* Mg₂Ti₃O₈ (space group P4₃32, No. 212), Ti_Mg–Mg_Ti double antisite, charge: 0: ML-DFT-r2SCAN energy cost of swapping two nearby atoms 1.41 eV
* IrSi on GaAs(110): ML-r2SCAN with HSE06 band edges (remark: this method failed a lab check) n-type barrier height 0.68 eV
* RaSnAs₂(110) surface (space group I4̄2d, No. 122): an ML model of the study of adsorption in HSE06+D4 (starting from r2SCAN's structures) adsorption energy of oxygen from HSE06 with the D4 dispersion correction 0.09 eV
* Cu₂Hg₂CdZn₃Al₂Te₁₀(051) surface (space group C2, No. 5): ML-r2SCAN+rVV10 surface energy σ 0.44 J m-2
* CaAu6Sn2 (space group P4/mmm): ML-DFT-r2SCAN bare plasma frequency ω_pl 5.19 eV
* Ba(ClO₄)₂ (space group Fddd, No. 70), fluorine incorporated on the oxygen sublattice: ML-DD-RSH-CAM (remark: further charges may be stable) ε(+1/0) − E_v 4.60 eV
* CdSe₀.₆₈₇₅S₀.₃₁₂₅/In₀.₁₂₅Al₀.₈₇₅P₀.₁₈₇₅Sb₀.₈₁₂₅, strained to ZnTe (001): ML-HSE06+SOC (remark: this method failed a lab check) conduction band offset of In₀.₁₂₅Al₀.₈₇₅P₀.₁₈₇₅Sb₀.₈₁₂₅ with respect to CdS₀.₃₁₂₅Se₀.₆₈₇₅ 1.11 eV
* CaTiO₃(100)/SrN₂O₆(100) stack: ML-r2SCAN+rVV10 with HSE06 band edges valence band offset of CaTiO₃ with respect to SrN₂O₆ 1.27 eV